# Output of a DFT surrogate for possibly hypothetical materials (not calculations)

With ML-DFT (r2SCAN), we obtain for AgBaZrF7 [Pnma] a maximum phonon gap of 24 cm⁻¹.
Calculations on YCu17Ge11 [#139] with ML-DFT (r2SCAN) yield a maximum phonon gap of 2 cm⁻¹.
With ML-DFT (r2SCAN), we obtain for CsCa3HfScO7 [#2] a maximum phonon gap of 16 cm⁻¹.
Calculations on SrY2NiO5 [#71] with ML-r2SCAN+U yield a maximum phonon gap of 74 cm⁻¹.
Calculations on Nb4Ni4Ge7 [#44] with ML-DFT (r2SCAN) yield a maximum phonon gap of 1 cm⁻¹.
With ML-DFT (r2SCAN), we obtain for TlNaSeO3 [#2] a maximum phonon gap of 204 cm⁻¹.
With ML-DFT (r2SCAN), we obtain for HfMo6Si6 [#191] a maximum phonon gap of 17 cm⁻¹.
With ML-DFT (r2SCAN), we obtain for Gd13Sc3O24 [#148] a maximum phonon gap of 23 cm⁻¹.
Calculations on Ge3P4 [#215] with ML-DFT (r2SCAN) yield a maximum phonon gap of 37 cm⁻¹.
Calculations on MnSn2O5 [#15] with ML-DFT (r2SCAN) yield a maximum phonon gap of 16 cm⁻¹.
Calculations on Ac2NBr2Cl [#72] with ML-r2SCAN+rVV10 yield a maximum phonon gap of 91 cm⁻¹.
With ML-DFT (r2SCAN), we obtain for Tb5O4(SeO3)2Br3 [C2/m] a maximum phonon gap of 114 cm⁻¹.